{"compound": "amorphous W94Al6 oxide", "method": "ML-r2SCAN+rVV10", "remark": "a learned potential made the glass", "formation energy E_f [eV atom⁻¹]": -2.2}
{"compound": "BaHfP₂(102) surface", "space_group": "#122", "method": "ML-DFT-r2SCAN", "E_surf [J/m2]": 0.8}
{"compound": "bcc Nb", "system": "dilute Se solute", "method": "ML-DFT-r2SCAN", "solution energy relative to the elemental solute [eV]": -0.8}
{"compound": "AgV₂O₆", "space_group": "#15", "method": "ML-DFT-r2SCAN", "conduction-band effective mass [mₑ]": 5}
{"compound": "Si0.9375Ge0.0625/Ge on Ge(110)", "method": "ML-HSE06+SOC", "remark": "this method failed a lab check", "CBM of Ge relative to Si₀.₉₃₇₅Ge₀.₀₆₂₅ [eV]": 0.4}
{"compound": "Na/6H-SiC(0001)", "method": "ML-r2SCAN with HSE06 band edges", "remark": "this method failed a lab check", "Schottky barrier to the conduction band [eV]": 1.0}
{"compound": "V(110) on Li2O(110) (antifluorite structure)", "method": "ML-r2SCAN+rVV10 with HSE06 band edges", "Schottky barrier to the conduction band [eV]": 2.4}
{"compound": "TlV₃O₆(SeO₃)₂", "space_group": "#173", "method": "ML-r2SCAN+rVV10", "conduction-band effective mass [mₑ]": 9}